Predictions of a model fitted to DFT for real and hypothetical materials.

NiVTcO$_7$ (nickel vanadium technetium oxide) [R$\bar{3}$, no. 148] by ML-r²SCAN+U => ΔE$_f$ -1.71 eV/atom
NH [R$\bar{3}$m, no. 166] by ML-rev-vdW-DF2 => ΔE$_f$ -0.11 eV/atom